Provenance: each value below was estimated by a machine-learned model emulating the named method, and none was calculated or measured. Some random noise has been added.

Evaluating the separation energy per unit area (after relaxation, impurity kept on the side that minimizes the energy) for the Sr(001)/Ti-terminated TiB2(0001) (aluminium diboride type) stack with 2.7e14 atoms/cm² of oxygen between the layers (remark: this method has passed no lab check, and failed one on pairs that react) with ML-r2SCAN+rVV10 gives 1.49 J/m².
When NiAl(110) on LaAlO3(10-10) (rhombohedral perovskite type) with an amount of hydrogen equivalent to 0.58 ML between them (remark: not checked against measurements) is treated with ML-r2SCAN meta-GGA, the relaxed work of adhesion is 0.8 J/m².
Result for the boron interstitial at the Si(001) face beneath a layer of a-Mg0.8Al0.2O1.1 (remark: an idealized interface; a learned potential made the glass), ML-r2SCAN meta-GGA level, segregation energy per dopant atom: about -1.6 eV.
With the ML-r2SCAN+rVV10 functional, the relaxed interfacial work of separation for the Mo(110)/ZrO2(001) (tetragonal zirconia structure) junction incorporating 1.1e15 magnesium atoms per square centimetre (remark: this method failed a lab check: a work of adhesion's change between two substrates) works out to 1.8 J/m².
Density functional theory with ML-HSE06 hybrid DFT puts the complex binding energy (positive means attraction) for neutral defects for the In(Ge)–Re(Ge) center in zinc-blende SiGe (atomically ordered alloy) at -0.1 eV.
What does ML-HSE06 hybrid DFT give for the binding energy (isolated defects minus complex) for neutral defects of a Co interstitial defect paired with a vanadium interstitial defect in silicon (Si)? 1.19 eV.
For Pt(001)/InTaO4(010) (wolframite type) with nitrogen at 0.15 monolayer coverage between film and substrate (remark: not checked against measurements), we find the ML-r2SCAN meta-GGA relaxed work of separation to be about 0.8 J/m².
We report the ML-r2SCAN+rVV10 relaxed work of separation for the Sn(100)/Sc-terminated ScB2(0001) (aluminium diboride type) stack with chlorine at 4.5 atoms per nm² between the layers (remark: this method has passed no lab check, and failed one on pairs that react) as 1.2 J/m².
The predicted interfacial segregation energy for an interstitial scandium atom at the junction of VSi2 and Si(110) (remark: an idealized interface), using ML-r2SCAN meta-GGA, is about -2.7 eV.
For a system consisting of a zirconium–boron defect pair (Zr_Zn–Bᵢ) in ZnO (zinc(II) oxide), the ML-HSE06 hybrid DFT binding energy of the complex (neutral pair from neutral constituents, positive means attraction) is about 0.2 eV.
The value we adopt for the ML-r2SCAN meta-GGA interfacial work of separation (both surfaces relaxed, impurity retained by the one that binds it more strongly) of a film of Au(111) on V-terminated SrVO3(001) (cubic perovskite type) with 1.00 ML of sulfur at the interface (remark: not checked against measurements) is 0.4 J/m².
Our ML-r2SCAN+rVV10 estimate of the work of separation (relaxed, with the impurity staying on whichever surface gives the lower energy) for the Zn(0001)/SrMoO4(001) (scheelite type) boundary decorated with hydrogen at 5.7 atoms per nm² (remark: this method failed a lab check: a work of adhesion's change between two substrates) is 0.46 J/m².
Using ML-HSE06 hybrid DFT, we find that the binding energy (positive if they attract) (between neutral defects) for Co on Ge's site next to Nb on Ge's site in diamond-cubic Ge (Fd-3m) is about 2.2 eV.
Here the binding energy E_b for neutral pair from neutral constituents (isolated defects minus complex) for the Hf_Si-Sr_Si associate in zincblende Si0.5Ge0.5 (ordered mixed crystal) is given by ML-HSE06 hybrid DFT as about 1.0 eV.
The ML-r2SCAN meta-GGA number for the energy of segregation (dopant at the optimal interface site minus dopant in the semiconductor) of the molybdenum interstitial placed at the Ti5Ge3 (Mn5Si3 type)-on-SiGe(110) interface (remark: an idealized interface) is -1.8 eV.
Within the ML-HSE06 hybrid DFT approximation, the complex binding energy for neutral defects (energy released on pairing) for a Ba_{Cd}-V_{Cd} pair in zincblende CdTe takes the value 0.3 eV.
For a vacant site bordered by one Bi and two In in substitutional positions in diamond-cubic Ge (remark: all defects neutral), the total cluster binding energy at the ML-HSE06 hybrid DFT level of theory is 3.6 eV.
The predicted relaxed work of separation (cost per unit area of detaching the film, with the impurity on the more favourable face) for Ta(110) on BaO-terminated BaTiO3(001) (cubic perovskite type) with 4.2 carbon atoms per square nanometre trapped beneath the film (remark: this method failed a lab check: a work of adhesion's change between two substrates), using ML-r2SCAN+rVV10, is about 0.9 J/m².
